Machine-learning estimates, not calculations

ML-r²SCAN+rVV10 predicts that Fd-3m LaRu2(110) on Cmcm BaPd(010) has a work of separation of 1.75 J/m2.
ML-r²SCAN+rVV10 predicts that tetragonal SnO2(100) grown on monoclinic As2Te3(001) has a work of separation of 0.36 J/m2.